Surrogate-model predictions

| formula | symmetry | system | functional | result |
|---|---|---|---|---|
| SiC | - | substitutional Hf on the Si sublattice diffusing with a Si vacancy with charge -1, 3C | ML-predicted r2SCAN | migration barrier 4.07 eV |
| HfO2 | P21/c | P migration by the interstitial mechanism, monoclinic, charge +1 | estimated r2SCAN | rate-limiting migration barrier 2.32 eV |
| rhombohedral YOF | - | Li_Y–V_Y complex carrying total charge -5 | ML-estimated r2SCAN | energy barrier for diffusion (excluding formation) 2.4 eV |
| ZnS | F-43m | interstitial Ta diffusion, zinc-blende, charge +3 | estimated r2SCAN | migration barrier 1.29 eV |